Estimated by a model fitted to DFT

Calculations on Ca migration by the interstitial mechanism in SiC (P63mc) (4H, charge +2) with ML-predicted r2SCAN yield a migration enthalpy of 2.45 eV.